Surrogate-model predictions

tetragonal Y<sub>2</sub>BiO<sub>2</sub>(001)/zircon-type tantalum borate (110) junction / ML-estimated r2SCAN+rVV10 (remark: this method failed a lab check: work of separation) / work of separation 2.11 J/m²
cubic nickel monoaluminide (110)/hexagonal AuSn(0001) junction / ML-estimated r2SCAN+rVV10 / work of separation 2.28 J/m²
Fm-3m Ir(111) on Pm-3m MgPd(111) / ML-estimated r2SCAN+rVV10 / work of separation 3.53 J/m²
cubic lithium bromide (100)/rock-salt nickel oxide (100) junction / ML-estimated r2SCAN+rVV10 / work of separation 0.5 J/m²
orthorhombic SrSi<sub>6</sub>N<sub>8</sub>(110)/cubic potassium chloride (100) junction / ML-estimated r2SCAN+rVV10 / work of separation 0.52 J/m²
P63/mmc Hf(0001) on I4/mmm HfH2(112) / ML-estimated r2SCAN+rVV10 / work of separation 3.04 J/m²
aluminum(001)/rock salt-structured niobium nitride (001) interface / ML-estimated r2SCAN+rVV10 (remark: this method has passed no lab check, and failed one on pairs that react) / work of separation 1.69 J/m²
Fm-3m YSe(100) on P4/nmm NdSF(001) / ML-estimated r2SCAN+rVV10 (remark: this method failed a lab check: work of separation) / work of separation 1.47 J/m²
B2 TiRe(110)/cubic TiW(110) [bcc (110)] junction / ML-estimated r2SCAN+rVV10 / work of separation 6.41 J/m²
P6/mmm NdGa2(10-11) on R-3m Sb(0001) / ML-estimated r2SCAN+rVV10 / work of separation 0.99 J/m²
cubic PtAl(111)/orthorhombic platinum silicide (100) junction / ML-estimated r2SCAN+rVV10 / work of separation 3.59 J/m²
Pm-3m MgPd(100) on Fm-3m CaTe(100) / ML-estimated r2SCAN+rVV10 (remark: this method failed a lab check: work of separation) / work of separation 1.53 J/m²
tetragonal titanium aluminide (110)/cubic cadmium sulfide (100) junction / ML-estimated r2SCAN+rVV10 (remark: this method failed a lab check: work of separation) / work of separation 2.04 J/m²
copper(001)/anti-CdI2-structured diniobium carbide (01−11) interface / ML-estimated r2SCAN+rVV10 (remark: this method has passed no lab check, and failed one on pairs that react) / work of separation 3.28 J/m²
α-Ta(110)/wurtzite-stannite copper zinc silicon sulfide (110) junction / ML-estimated r2SCAN+rVV10 (remark: this method failed a lab check: work of separation) / work of separation 2.13 J/m²
C15 LuIr<sub>2</sub>(100)/bcc molybdenum(111) junction / ML-estimated r2SCAN+rVV10 / work of separation 4.64 J/m²
cubic lanthanum dihydride (111)/tetragonal strontium orthotitanate (110) junction / ML-estimated r2SCAN+rVV10 (remark: this method failed a lab check: work of separation) / work of separation 1.26 J/m²
orthorhombic CaTi<sub>2</sub>O<sub>4</sub>(001)/orthorhombic TaNi<sub>3</sub>(100) junction / ML-estimated r2SCAN+rVV10 / work of separation 2.74 J/m²
potassium(110)/Mo-terminated rhombohedral MoB2-structured molybdenum diboride (0001) interface / ML-estimated r2SCAN+rVV10 (remark: this method has passed no lab check, and failed one on pairs that react) / work of separation 1.09 J/m²
Pnnm InS(100) on Fddd Sc2Te3(001) / ML-estimated r2SCAN+rVV10 / work of separation 0.56 J/m²
scheelite calcium tungstate (001)/antiperovskite K<sub>3</sub>OI(100) junction / ML-estimated r2SCAN+rVV10 / work of separation 1.2 J/m²
Fm-3m LiBr(110) on Fm-3m NaCl(100) / ML-estimated r2SCAN+rVV10 / work of separation 0.22 J/m²
cubic TiIr<sub>3</sub>(111)/hcp erbium(0001) junction / ML-estimated r2SCAN+rVV10 / work of separation 4.37 J/m²
P-3m1 TiTe2(0001) on I4/mmm HfH2(101) / ML-estimated r2SCAN+rVV10 / work of separation 0.81 J/m²
R-3m Bi2Te2Se(0001) on P42/nmc ZrO2(001) / ML-estimated r2SCAN+rVV10 / work of separation 0.32 J/m²
I4/mmm NbPd3(112) on Pnma NdGaO3(110) / ML-estimated r2SCAN+rVV10 (remark: this method failed a lab check: work of separation) / work of separation 2.17 J/m²
strontium(001)/TaN-terminated tantalum nitride (10−11) (tungsten carbide type) interface / ML-estimated r2SCAN+rVV10 (remark: this method has passed no lab check, and failed one on pairs that react) / work of separation 1.96 J/m²
half-Heusler LiAlSi(110)/cubic zinc selenide (110) junction / ML-estimated r2SCAN+rVV10 / work of separation 1.58 J/m²
orthorhombic scandium monosilicide (111)/α-W(100) junction / ML-estimated r2SCAN+rVV10 / work of separation 4.13 J/m²
hexagonal molybdenum mononitride (11-20)/CsCl-type NdHg(110) junction / ML-estimated r2SCAN+rVV10 / work of separation 2.99 J/m²
cubic lanthanum antimonide (100)/ilmenite-type calcium stannate (0001) junction / ML-estimated r2SCAN+rVV10 (remark: this method failed a lab check: work of separation) / work of separation 0.72 J/m²
pyrite-type palladium diarsenide (100)/MAX-phase Ti<sub>2</sub>AlN(0001) junction / ML-estimated r2SCAN+rVV10 / work of separation 3.91 J/m²